Surrogate-model predictions

| compound | symmetry | case | method | result |
|---|---|---|---|---|
| α-Ge | - | nearest-neighbor pair of an O_i interstitial and an O interstitial | surrogate HSE06 | stabilization energy of the pair in O_i(0) + O_i(0) → O_i–O_i(0) 0.6 eV |
| hexagonal GaN | - | P substituting for Ga as a nearest neighbour of a single F atom replacing N | ML-estimated HSE06 | complex binding energy, F_N(0) + P_Ga(0) → F_N–P_Ga(0) 1.6 eV |
| β-Si3N4 | - | nearest-neighbour pair of Si on the N sublattice and Sn at a site normally held by Si | ML-predicted HSE06 | binding energy (positive if they attract) (Si_N(+2) + Sn_Si(0) → Si_N–Sn_Si(+2)) 2 eV |
| monoclinic HfO2 | P21/c | N_O substitutional defect paired with a single Fe interstitial at nearest-neighbour distance | estimated HSE06 | energy lowering upon pairing, N_O(-1) + Fe_i(0) → N_O–Fe_i(-1) 0.25 eV |
| C | Fd-3m | O interstitial directly beside a single Sn atom replacing C | surrogate HSE06 | binding energy when E_F lies at the conduction band's bottom 1.41 eV |
| α-Al2O3 | - | Ti replacing an Al atom beside Cu in place of one Al atom | ML-predicted HSE06 | complex binding energy for total charge 0 0.78 eV |
| monoclinic ZrO2 | - | Sc substituting for Zr next to a Cl_i interstitial | ML-predicted HSE06 | pair binding energy (Sc_Zr(-1) + Cl_i(0) → Sc_Zr–Cl_i(-1)) 0.34 eV |
| beta-SiC | - | F on Si's site next to Y on Si's site | surrogate HSE06 | stabilization energy of the pair in F_Si(0) + Y_Si(-1) → F_Si–Y_Si(-1) 1.66 eV |
| Hf0.5Zr0.5O2 in hafnia's polar orthorhombic form, with Hf and Zr in alternate (001) planes | - | nearest-neighbor pair of substitutional yttrium on the hafnium sublattice and selenium substituting for oxygen | estimated HSE06 | binding energy evaluated at the conduction band's bottom 0.06 eV |
| diamond cubic Si | Fd-3m | O_Si-Sn_Si pair | ML-predicted HSE06 | association energy for O_Si(+1) + Sn_Si(0) → O_Si–Sn_Si(+1) 0.71 eV |
| alpha-quartz SiO2 | P3221 | Sc at a site normally held by Si immediately neighbouring a single Li interstitial | ML-estimated HSE06 | energy released by the reaction Sc_Si(-1) + Li_i(+1) → Sc_Si–Li_i(0) 1.39 eV |